Rough figures, taken from calculations and perturbed at random

approximate HSE06 hybrid DFT predicts that N on O's site next to a vacancy of O in monoclinic HfO2 [P21/c] (remark: N_O–v_O(+6) may not be converged) has a pair binding energy for (N_O–v_O)^{+6} formed from N_O^{+4} + v_O^{+2} (energy cost of separating the pair) of -0.72 eV.